amorphous Al0.57Y0.26La0.17O1.091N0.273 | ML-r²SCAN+rVV10 (remark: a learned potential made the glass) | density (d) 4.4 g/cm3
amorphous Fe63Hf19B18 | ML-r2SCAN meta-GGA (remark: a learned potential made the glass) | density (d) 9.5 g/cm3